Approximate values from a learned model for possibly hypothetical materials (not first-principles results).

monolayer PbI2 on Pd(110); ML-r2SCAN+rVV10 with HSE06 band edges (remark: this method failed a lab check); Schottky barrier Φn: 0.88 eV
monolayer Bi2Te3 on ZrC(100); ML-r2SCAN+rVV10 with HSE06 band edges (remark: this method failed a lab check); Schottky barrier Φn: -0.75 eV
monolayer SnS on a Pb(100) electrode; ML-r2SCAN+rVV10 with HSE06 band edges (remark: this method failed a lab check); Schottky barrier Φn: 0.83 eV
monolayer MoSe2 on In(101); ML-r2SCAN+rVV10 with HSE06 band edges (remark: this method failed a lab check); Schottky barrier Φn: 0.41 eV
monolayer BiOBr on a Ti(10-10) electrode; ML-r2SCAN+rVV10 with HSE06 band edges (remark: this method failed a lab check); Schottky barrier Φn: -0.55 eV
monolayer PbI2 on a Pb(111) electrode; ML-r2SCAN+rVV10 with HSE06 band edges (remark: this method failed a lab check); Schottky barrier Φn: -0.30 eV
monolayer Sb2Te3 on an Os(0001) electrode; ML-r2SCAN+rVV10 with HSE06 band edges (remark: this method failed a lab check); Schottky barrier Φn: -0.22 eV
monolayer phosphorene on an In(001) electrode; ML-r2SCAN+rVV10 with HSE06 band edges (remark: this method failed a lab check); Schottky barrier Φn: 0.35 eV